Approximate values from a learned model for materials that may not exist (not first-principles results)

At the ML-HSE06 with spin–orbit coupling level, the junction between Al0.0625Ga0.9375As0.5Sb0.5 and In0.5625Al0.3125Ga0.125As0.5Sb0.5 grown on AlAs0.55Sb0.45(001) (remark: this method failed a lab check) shows a conduction band offset of In0.5625Al0.3125Ga0.125As0.5Sb0.5 with respect to Al0.0625Ga0.9375As0.5Sb0.5 of 0.03 eV.
According to ML-DFT-r2SCAN, Al2O3 with a CaTa overlayer (remark: a learned potential made the glass; this method failed a lab check) has an eWF of 3.26 eV.